Estimated by a model fitted to DFT

Q: What does surrogate r2SCAN give for interstitial Na atoms carrying total charge +1 in rhombohedral LiTaO3?
A: The activation energy for migration is 1.46 eV.

Q: What does ML-HSE06 give for Fe on Hf's site next to Te on O's site in polar orthorhombic HfO2 (remark: shallow levels aren't counted)?
A: The ε(+2/+1) above the valence band maximum is 1.55 eV.

Q: What does estimated HSE06 give for the Au_C-Ge_C complex in diamond (C) (remark: shallow levels aren't counted)?
A: The transition level above valence band (-1/-2) is 4.99 eV.

Task: estimate the ML-HSE06 result for N substituting for O next to Na at an interstitial site in theta-Al2O3 (space group C2/m).
Answer: binding energy (positive if they attract) (N_O(+1) + Na_i(+1) → N_O–Na_i(+2)) -0.53 eV

Q: What does estimated HSE06 give for the nearest-neighbour configuration of substitutional Se on the O site and the F-on-O substitution in anatase (TiO2) (remark: shallow levels aren't counted)?
A: The transition level for +3/+1 relative to the VBM is 1.8 eV.

Q: What does ML-estimated HSE06 give for an extra, interstitial potassium atom beside interstitial hydrogen in wurtzite BeO?
A: The energy gain upon H_i(-1) + K_i(+1) → H_i–K_i(0) is 1.24 eV.

Q: What does ML-predicted HSE06 give for one Al atom in place of a host Si atom adjacent to a single F interstitial in 4H-SiC?
A: The binding energy (positive if they attract) (Al_Si(-1) + F_i(-1) → Al_Si–F_i(-2)) is -0.27 eV.

Task: estimate the ML-predicted HSE06 result for the 1NN complex of Sc on the Si sublattice with the Li interstitial in alpha-quartz SiO2.
Answer: binding energy of the pair in charge state -2 0.01 eV

Q: What does estimated r2SCAN give for rhenium migration by the interstitial mechanism in YF3 (space group Pnma) (orthorhombic, charge +3)?
A: The migration energy is 2.05 eV.

Task: estimate the ML-predicted HSE06 result for As on N's site next to Ti on Al's site in wurtzite AlN (remark: shallow levels aren't counted).
Answer: (0/-1) level measured from the valence band maximum 4.76 eV

Q: What does ML-estimated HSE06 give for substitutional Se on the O site with substitutional Cd on the Ga site as its nearest neighbour in β-Ga2O3 (remark: shallow levels aren't counted)?
A: The +5/+3 level relative to the VBM is 0.88 eV.

Task: estimate the ML-estimated HSE06 result for a Li interstitial beside substitutional Ga on the Zr sublattice in monoclinic ZrO2 (remark: shallow levels aren't counted).
Answer: +2/+1 level, VBM-referenced 0.33 eV